Machine-learning estimates, not calculations

m-hafnium dioxide, barium-carbon pair (Ba(Hf)–C(i)) by surrogate HSE06 hybrid DFT => binding energy (positive if they attract) (Ba_Hf(-2) + C_i(-2) → Ba_Hf–C_i(-4)) -0.29 eV
HfZrO4 (HZO) (Pc, No. 7), lanthanum-phosphorus pair (LaHf–PZr), alloy with ordered site occupancy by estimated HSE06 hybrid DFT => binding energy (positive if they attract) (La_Hf(-1) + P_Zr(+1) → La_Hf–P_Zr(0)) 0.76 eV
alpha-quartz silicon dioxide (P3221, No. 154), sodium-sulfur pair (NaSi–SO) by ML-estimated HSE06 hybrid DFT => binding energy (positive if they attract) (Na_Si(-3) + S_O(0) → Na_Si–S_O(-3)) 0.96 eV
ceria (CeO<sub>2</sub>), Ag dopant on a Ce site adjacent to an Ag dopant on a Ce site by ML-predicted HSE06 hybrid DFT (remark: shallow levels aren't counted) => transition level above valence band (-2/-3) 1.5 eV